Neural-network predictions for known or invented materials (not calculations).

Pt₃Zn₃Zr₂ (Pmmm, orthorhombic) | ML-r2SCAN | reflectance at a wavelength of 633 nm 55 %
InEuLi₄ (I4/mmm, tetragonal) | ML-r2SCAN | reflectance at a wavelength of 633 nm 67 %
Zn₂₀Ti₂Ca (Fd3̄m, cubic) | ML-r2SCAN | reflectance at a wavelength of 633 nm 62 %
CaGaSi (Pm) | ML-r2SCAN | reflectance at a wavelength of 633 nm 36 %
AuMg₄Sr₂Ge₃ (P4̄m2, tetragonal) | ML-r2SCAN | reflectance at a wavelength of 633 nm 39 %
Au₃Bi₄Mg₂Ca₂ (P6̄m2, hexagonal) | ML-r²SCAN+rVV10 | reflectance at a wavelength of 633 nm 50 %
RhMoNb₆ (I4/mmm, tetragonal) | ML-r2SCAN | reflectance at a wavelength of 633 nm 67 %
Cu₄Rh₅Hf (P4/mmm, tetragonal) | ML-r2SCAN | reflectance at a wavelength of 633 nm 60 %
Hf₅P₃ (P6₃/mcm, hexagonal) | ML-r2SCAN | reflectance at a wavelength of 633 nm 57 %
SnZn₃Ag₂ (Fmmm, orthorhombic) | ML-r2SCAN | reflectance at a wavelength of 633 nm 78 %
YAs₄Os₅ (P4/mmm, tetragonal) | ML-r2SCAN | reflectance at a wavelength of 633 nm 47 %
Pt₆YSc (Pmmm, orthorhombic) | ML-r2SCAN | reflectance at a wavelength of 633 nm 53 %
Ru₃Ge₂ (P2₁, monoclinic) | ML-r2SCAN | reflectance at a wavelength of 633 nm 55 %
CaAgGa2 (Cmcm) | ML-r2SCAN | reflectance at a wavelength of 633 nm 58 %
Sn₂Ni₃Si (P4̄m2, tetragonal) | ML-r2SCAN | reflectance at a wavelength of 633 nm 51 %
GdGeY (P6₃/mmc, hexagonal) | ML-r2SCAN | reflectance at a wavelength of 633 nm 46 %
Cu₃Ga₆ScCa₂ (R3̄, rhombohedral) | ML-r2SCAN | reflectance at a wavelength of 633 nm 61 %
CaMg4NiPd (P-31m) | ML-r2SCAN | reflectance at a wavelength of 633 nm 66 %
Pt₅Ga₅In₅Na₂K (Pmmn, orthorhombic) | ML-r2SCAN | reflectance at a wavelength of 633 nm 59 %
Pd₂Ni₄Sc₂B (I4/mmm, tetragonal) | ML-r2SCAN | reflectance at a wavelength of 633 nm 60 %
Zn₅Pd₃Ba₂ (Ibam, orthorhombic) | ML-r2SCAN | reflectance at a wavelength of 633 nm 67 %
Zn₄AuCu₅ (P4/mmm, tetragonal) | ML-r2SCAN | reflectance at a wavelength of 633 nm 93 %
Sn₂Zn₉Ba₃ (Immm, orthorhombic) | ML-r2SCAN | reflectance at a wavelength of 633 nm 62 %
TiYB₄ (P6/mmm, hexagonal) | ML-r2SCAN | reflectance at a wavelength of 633 nm 44 %
AuPt₁₄ErY₄ (R3̄m, rhombohedral) | ML-r2SCAN | reflectance at a wavelength of 633 nm 57 %
Al₃ZnCo₄ (Im3̄m, cubic) | ML-r2SCAN | reflectance at a wavelength of 633 nm 55 %
Ag7Sb (C2/m) | ML-r2SCAN | reflectance at a wavelength of 633 nm 74 %
CoPt₅ (Cmmm, orthorhombic) | ML-r2SCAN | reflectance at a wavelength of 633 nm 73 %
IrAuMg₂ (P2₁/m, monoclinic) | ML-r2SCAN | reflectance at a wavelength of 633 nm 61 %
Sc2TiIr4Si4 (C2) | ML-r2SCAN | reflectance at a wavelength of 633 nm 49 %
Sc25In12Ga8Pd3Pt2 (P-6) | ML-r2SCAN | reflectance at a wavelength of 633 nm 54 %
AgTl₃Ba₄ (Pm, monoclinic) | ML-r2SCAN | reflectance at a wavelength of 633 nm 53 %